Surrogate-model predictions

Crystal & Space group & System & Theory & Remark & Result \\
\hline
monoclinic ZrO2 & - & Ag-on-Zr substitution and Hf at a site normally held by Zr on neighbouring sites & estimated HSE06 & shallow levels aren't counted & position of the +1/0 level above the VBM 0.47 eV \\
wurtzite AlN & - & nearest-neighbor pair of a Cr atom at an interstitial site and substitutional Ga on the Al sublattice & surrogate HSE06 & shallow levels aren't counted & E(+1/0) − E_VBM 3.82 eV \\
2H-MoS2 & P63/mmc & extra Li atom between lattice sites adjacent to the B-on-Mo substitution & surrogate HSE06 & shallow levels aren't counted & thermodynamic charge transition level (-1/-2) from the valence band 0.68 eV \\
bixbyite In2O3 & - & substitutional Al on the In site directly beside a single Sr atom replacing In & ML-predicted HSE06 & shallow levels aren't counted & 0/-1 thermodynamic level (from VBM) 1.01 eV \\
hafnon, HfSiO4 & - & Ag_Si-Mn_Si complex & ML-HSE06 & shallow levels aren't counted & transition level above valence band (+3/+2) 0.1 eV \\
zinc-blende SiGe & F-43m & complex of an extra H atom between lattice sites and C at a site normally held by Ge at nearest-neighbour separation, an ordered alloy & ML-HSE06 & shallow levels aren't counted & transition level for +1/0 relative to the VBM 0.29 eV \\
monoclinic HfO2 & P21/c & extra Cu atom between lattice sites as a nearest neighbour of the Li_i defect & ML-estimated HSE06 & shallow levels aren't counted & energy of the +2/0 transition above the valence band top 4.52 eV \\
wurtzite GaN & - & first-neighbour pair formed by Mn on the Ga sublattice and Na at a site normally held by Ga & estimated HSE06 & shallow levels aren't counted & (-2/-3) level measured from the valence band maximum 2.95 eV \\
Ge-I & - & one P atom in place of a host Ge atom with the S-on-Ge substitution as its nearest neighbour & ML-predicted HSE06 & shallow levels aren't counted & location of ε(+1/-1) above the valence band edge 0.74 eV \\
4H-SiC & - & substitutional Be on the Si site as a nearest neighbour of a single N interstitial & ML-predicted HSE06 & shallow levels aren't counted & location of ε(+1/0) above the valence band edge 0.78 eV \\
zircon, ZrSiO4 & - & Zn on the Si sublattice and one Ge atom in place of a host Zr atom on neighbouring sites & ML-HSE06 & shallow levels aren't counted & energy of the 0/-1 transition above the valence band top 1.34 eV \\
rutile SnO2 & P42/mnm & complex of Sr at a Sn site and substitutional Zn on the Sn sublattice & surrogate HSE06 & shallow levels aren't counted & transition level above valence band (+1/0) 0.37 eV \\
α-Al2O3 & - & C on O's site next to Ta on Al's site & ML-HSE06 & shallow levels aren't counted & location of ε(+2/+1) above the valence band edge 2.25 eV \\
ZB GaAs & - & substitutional N on the As sublattice paired with Ti in place of one Ga atom & estimated HSE06 & shallow levels aren't counted & position of the +1/0 level above the VBM 0.4 eV \\
C & Fd-3m & B in place of one C atom paired with a H_i interstitial & surrogate HSE06 & shallow levels aren't counted & 0/-1 thermodynamic level (from VBM) 3.82 eV \\
β-Si3N4 & - & C on Si's site next to Se on N's site & surrogate HSE06 & shallow levels aren't counted & (+1/0) level measured from the valence band maximum 3.13 eV \\
InGaZnO4 & P2/m & Nb_Zn substitution next to Si substituting for Ga, an ordered alloy & estimated HSE06 & shallow levels aren't counted & transition level above valence band (+4/+3) 1.93 eV \\
OZn & - & substitutional silicon impurity at the zinc site neighboring a vanadium interstitial & surrogate HSE06 & shallow levels aren't counted & transition level ε(4+/5+) measured from the VBM 0.56 eV \\